# Estimates from a network trained on simulations for known or invented materials (not first-principles results)

[ML-r2SCAN+rVV10] In₅Fe₃O(112) slab (I4/mcm): work function Φ = 4.12 eV
[ML-r2SCAN] V₁₂ZnGa₃(112) slab (Pmmm): work function Φ = 4.03 eV
[ML-r2SCAN] PtZr3C4 (Pm-3m), (100) surface: work function Φ = 4.11 eV
[ML-r2SCAN] CaZn4Si3 (P4/mmm), (100) surface: work function Φ = 4.18 eV
[ML-r2SCAN] BiInNbO₆(110) slab (P4₂nm): work function Φ = 6.04 eV
[ML-r2SCAN+rVV10] Y₆Bi₃Sb₂Se(20-1) slab (C2/m): work function Φ = 3.57 eV
[ML-r2SCAN] HfZr₉In₂(001) slab (P4/mmm): work function Φ = 3.80 eV
[ML-r2SCAN] RhIrAs (Pnma), (001) surface: work function Φ = 4.83 eV